Rough figures, taken from calculations and perturbed at random

gallium(III) nitride, C–Sc defect pair (C_Ga–Sc_Ga)
functional: approximate HSE06
binding energy (> 0 is attractive) for (C_Ga–Sc_Ga)²⁺ from C_Ga²⁺ + Sc_Ga⁰: 0.67 eV

quartz (silicon dioxide) (P3₂21, trigonal), Al–F defect pair (Al_Si–Fᵢ)
functional: approximate HSE06
remark: Al_Si–F_i can rearrange into a lower defect; F_i(+1) can rearrange into a lower defect; F_i can rearrange into a lower defect
binding energy (> 0 is attractive) for (Al_Si–Fᵢ)⁺ from Al_Si⁰ + Fᵢ⁺: 0.53 eV

alpha-aluminium oxide (R-3c, rhombohedral), C–Ca defect pair (C_Al–Ca_Al)
functional: approximate HSE06
remark: the host may rearrange around C_Al–Ca_Al(+2)
binding energy (> 0 is attractive) for (C_Al–Ca_Al)²⁺ from C_Al⁺ + Ca_Al⁺: 0.96 eV